ML-r2SCAN gives Cd2O(O2) in R-3m, No. 166 an estimated E_gap of 0.00 eV.
ML-r2SCAN predicts that Pt4Ag in R-3m, No. 166 has a shear modulus G of 62 GPa.
ML-r²SCAN+rVV10 with HSE06 band edges gives hexagonal CdS(10-10) on top of wurtz-stannite AgCd2GaS4(010) a valence-band offset (film minus the substrate) of -0.20 eV.
ML-r2SCAN gives Ta4CoAu in I422, No. 97 a plasma energy ħω_p of 2.84 eV.
ML-r2SCAN predicts that Ba6AgGe12Ir2Pd9 in R-3, No. 148 has a bulk modulus B0 of 79 GPa.
ML-r2SCAN predicts that SrAcAl3O7 in Cmm2, No. 35 has a static dielectric constant of 10.2.
ML-r²SCAN+rVV10 predicts that amorphous Te55Se23Si14Ge8 (remark: a learned potential made the glass) has an E of 16.2 GPa.
ML-r2SCAN predicts that Mg3AgPb4 in P4/mmm has a plasma energy ħω_p of 7.48 eV.
ML-r2SCAN gives crystalline Ta3Al on amorphous HfSiO4 with 2 O/nm² between them (remark: a learned potential made the glass; this method failed a lab check) an effective gate work function φm,eff of 4.14 eV.
ML-HSE06 predicts that Rb2KVSe3S in P-4, No. 81 has an estimated E_gap of 2.08 eV.
ML-r²SCAN+rVV10 gives Au3WSbTe3 in R3m, No. 160 a shear modulus G of 17.0 GPa.
ML-r²SCAN+rVV10 predicts that amorphous As40Si28Zr21In11 oxide (remark: a learned potential made the glass) has an E of 65 GPa.
ML-r2SCAN gives the ZrIrSn (20-21) surface in P-62m, No. 189 a γ_surf of 1.49 J m⁻².
ML-r2SCAN gives amorphous Ca64B21P15 (remark: a learned potential made the glass; the modulus is about 15% above a fully relaxed glass's) an E of 29.2 GPa.
ML-r2SCAN predicts that the rhombohedral silver antimony telluride (10-14) surface has an O adsorption energy (r2SCAN) of 1.52 eV.
ML-r²SCAN+rVV10 with HSE06 band edges gives cubic NaCl(100) on top of tetragonal AlInAs2(100) [zincblende (110)] a valence-band offset (film minus the substrate) of -3.81 eV.